These calculated values have been blurred a little, so none is exact.

The relative energy E_rel at the germanium site in the 1st atomic plane of Si0.5Ge0.5 (main interface site taken as zero) obtained with approximate hybrid DFT (HSE06) for Te in place of Ge or Si at the interface of Si0.5Ge0.5 on Si(110) (1.19×10¹⁴ per cm²) (remark: the alloy is an ordered stand-in) is about 0.00 eV.
The dopant energy on the Si lattice site in the second Si0.5Ge0.5 atomic layer from the interface, relative to the primary interface site obtained with approximate DFT (r2SCAN) for an interfacial Mg_Ge or Mg_Si defect in the Si0.5Ge0.5/Si(111) heterostructure (areal density 1.95 × 10¹⁴ cm⁻²) (remark: the alloy is an ordered stand-in) is about 0.0 eV.
Entry for C in place of Ge or Si at the interface of Ge on Si(001) (1.69×10¹⁴ per cm²): approximate hybrid DFT (HSE06) energy difference ΔE (substitutional site in the 3rd Si atomic plane minus main interfacial site) = 0.04 eV.
With exchange and correlation described by approximate DFT (r2SCAN), the site energy when replacing arsenic in the interior of Al0.25Ga0.75As, with the main interface site taken as zero for tellurium substituted for arsenic at the interface of Al0.25Ga0.75As grown on GaAs(001) (areal density 1.56 × 10¹⁴ cm⁻²) is about 0.00 eV.
Within approximate DFT (r2SCAN), the site energy when replacing phosphorus in the interior of In0.5Ga0.5P, with the main interface site taken as zero for As- or P-site Se at the In0.5Ga0.5P-on-GaAs(001) interface (areal density 1.56 × 10¹⁴ cm⁻²) comes to -0.04 eV.
For the site energy when replacing silicon in the interior of Si0.25Ge0.75, with the main interface site taken as zero for In substituting for Ge or Si at the interface of Ge grown on Si0.25Ge0.75(001) (areal density 1.59 × 10¹⁴ cm⁻²) (remark: the alloy is an ordered stand-in), the approximate hybrid DFT (HSE06) value is 0.10 eV.
With exchange and correlation described by approximate DFT (r2SCAN), the ΔE vs. main interface site (replacing Ga, GaN atomic layer 5) for Al- or Ga-site Si at the AlN-on-GaN(0001) interface (areal density 2.85 × 10¹⁴ cm⁻²) is about -0.10 eV.
Evaluating the dopant energy on the Ge lattice site in the second Si0.75Ge0.25 atomic layer from the interface, relative to the primary interface site for N in place of Ge or Si at the interface of Si0.75Ge0.25 on Si(001) (1.69×10¹⁴ per cm²) (remark: another sort of site lies lower; the alloy is an ordered stand-in; a nearly equal site gives another shift) with approximate DFT (r2SCAN) gives 0.10 eV.
For an interstitial F atom at the Si0.5Ge0.5-on-Si(111) interface (areal density 1.95 × 10¹⁴ cm⁻²) (remark: the alloy is an ordered stand-in), we find the approximate DFT (r2SCAN) relative energy of an interstitial in the bulk of Si0.5Ge0.5 (main interface site as zero) to be 0.0 eV.
At the approximate DFT (r2SCAN) level, the energy difference ΔE (substitutional site in the 3rd Si atomic plane minus main interfacial site) for an interfacial Pb_Ge or Pb_Si defect in the Si0.5Ge0.5/Si(111) heterostructure (areal density 1.95 × 10¹⁴ cm⁻²) (remark: the alloy is an ordered stand-in) is 0.0 eV.
With approximate hybrid DFT (HSE06), the relative energy of an interstitial in the bulk of GaN (main interface site as zero) for Al0.25Ga0.75N on GaN(0001) with F incorporated interstitially at the interface (areal density 2.85 × 10¹⁴ cm⁻²) is about 0.1 eV.
If you need the relative energy E_rel at the aluminum site in the 1st atomic plane of Al0.5Ga0.5As (main interface site taken as zero) for Al- or Ga-site In at the Al0.5Ga0.5As-on-GaAs(001) interface (areal density 1.56 × 10¹⁴ cm⁻²), approximate DFT (r2SCAN) gives about 0.0 eV.
The energy on the substitutional site in the first atomic layer of Si relative to the main interface site for C substituting for Si at the interface between GaP and the Si(001) substrate (areal density 1.69 × 10¹⁴ cm⁻²), according to approximate DFT (r2SCAN), is about 1.30 eV.
Method: approximate hybrid DFT (HSE06); property: dopant energy on the In lattice site in the second In0.5Ga0.5As atomic layer from the interface, relative to the primary interface site; structure: Ge in place of Ga or In at the interface of In0.5Ga0.5As on InP(001) (1.43×10¹⁴ per cm²); value: 0.0 eV.
